Properties predicted by machine learning for real and hypothetical materials:

We ran ML-DFT (r2SCAN) on Mo5Si3 on Ga2AsSb(001) and found that its interfacial energy is 1.47 J m⁻².
When Hf4BSe5 (C2/m) is calculated with ML-hybrid DFT (HSE06), the estimated bandgap energy is 0.00 eV.